Estimates for ideal, clean interfaces

[ML-predicted r2SCAN+rVV10] F-43m BeSe(110) on Pnma Ca2GeO4(010): work of separation = 1.48 J/m²
[ML-predicted r2SCAN+rVV10] Fm-3m Ag(111) on Cmcm TlI(001) (remark: this method failed a lab check: work of separation): work of separation = 0.67 J/m²